Q: What does ML-r²SCAN give for CuS3SbSn (space group Pmn2_1)?
A: The effective mass (holes) is 1.01 m_0.

Task: estimate the ML-r²SCAN result for Ge8P4Si6W3 (space group Imm2).
Answer: effective mass (holes) 0.54 m_0

Q: What does ML-r²SCAN+rVV10 give for Cl4Cs2Cu (space group Cmce)?
A: The effective mass (holes) is 2.30 m_0.

Q: What does ML-r²SCAN give for Cr4La12S28Sn (space group P1)?
A: The effective mass (holes) is 6.2 m_0.

Task: estimate the ML-r²SCAN result for BaLa(SeO4)2 (space group P-1).
Answer: effective mass (holes) 9.0 m_0

Task: estimate the ML-r²SCAN result for Al4Cd4SSb4Se3 (space group P-1).
Answer: effective mass (holes) 0.49 m_0

Task: estimate the ML-r²SCAN+rVV10 result for Br8CaRb6 (space group R-3).
Answer: effective mass (holes) 12.4 m_0

Task: estimate the ML-r²SCAN+rVV10 result for K3Se3Si (space group C2/m).
Answer: effective mass (holes) 1.57 m_0

Q: What does ML-r²SCAN+rVV10 give for In2Na8Sn3Te5 (space group C2/c)?
A: The effective mass (holes) is 0.61 m_0.

Task: estimate the ML-r²SCAN+rVV10 result for Cl6Cs2IrLi (space group P-3m1).
Answer: effective mass (holes) 4.9 m_0

Task: estimate the ML-r²SCAN result for CaSeO4 (space group Cmcm).
Answer: effective mass (holes) 3.7 m_0

Q: What does ML-r²SCAN+rVV10 give for Cs2Cu2Se4Ti (space group C222)?
A: The effective mass (holes) is 1.31 m_0.